## Cs8Ba3MgCl16 in C2/m
ML-DD-r²SCANH with spin-orbit coupling results
estimated band gap: 8.18 eV

## CsKHo2O4 in Pa-3
ML-HSE06 results
remark: 4f levels left out
estimated band gap: 4.63 eV

## CdReTe2S2 in Pmn21
ML-DD-r²SCANH with spin-orbit coupling results
estimated band gap: 0.82 eV

## CdBeHf2N4 in Pc
ML-G0W0 with spin-orbit coupling results
estimated band gap: 3.39 eV

## MgNiP in P21/c
ML-HSE06 results
estimated band gap: 0.00 eV

## Li3GdYF9 in Pmm2
ML-HSE06 results
estimated band gap: 9.42 eV

## Sr4TiN4 in P-1
ML-HSE06 results
estimated band gap: 2.01 eV

## Be2Pt3W8O26 in P-1
ML-HSE06 results
estimated band gap: 0.91 eV

## CaHf9Fe2SbN7 in Pm
ML-HSE06 results
estimated band gap: 0.00 eV

## Ag3SbSe4 in Pmn21
ML-evGW0 results
estimated band gap: 0.70 eV

## Sr2CaO6 in P2/m
an ML model of an optimally tuned hybrid with spin-orbit coupling results
estimated band gap: 6.44 eV

## Li5PO in C2/m
ML-HSE06 results
estimated band gap: 2.33 eV